Note: every value here is a machine-learned estimate of the named method's result; none was calculated or measured. Some random noise has been added.

The ML-predicted r2SCAN data give the interfacial segregation energy (energy at the preferred interface site, taking the semiconductor interior as zero) for Al substituting for Ge at the interface of Ge(111) with an overlayer of Ag (fcc) (remark: an idealized interface) as -0.3 eV.
The predicted segregation energy (final minus initial energy as the dopant leaves the semiconductor interior for the best interface site) for a single Te atom replacing Si at an interface site in the CoAl/Si(001) stack (remark: an idealized interface), using ML-predicted r2SCAN, is about -1.3 eV.
ML-predicted r2SCAN predicts the segregation energy (minimum dopant energy over interface sites minus its energy within the semiconductor) for an interstitial F atom at the boundary between SiGe(001) and a film of LaSi2 (remark: an idealized interface) to be about -1.51 eV.
The ML-predicted r2SCAN number for the segregation energy per atom (most stable interface position minus a position inside the semiconductor) of BaGe6 on Si(110) with S occupying one Si site at the interface (remark: an idealized interface) is -1.9 eV.
The ML-predicted r2SCAN value of the best-site segregation energy (interface minus semiconductor interior) for P substituting for Si at the junction of Ca and SiGe(110) (remark: an idealized interface) is about -0.9 eV.
Note that the ML-predicted r2SCAN bulk-to-interface segregation energy for one Mn atom in an interstitial position at the Ni2B (relaxed from COD 1511265)/Si(111) interface (remark: an idealized interface) is -2.26 eV.
With the ML-predicted r2SCAN functional, the bulk-to-interface transfer energy (dopant energy at the best interface site minus that in the semiconductor) for one Li atom in an interstitial position sitting between the Pd2As (relaxed from COD 9012381) film and the Si(001) surface (remark: an idealized interface) works out to -0.9 eV.
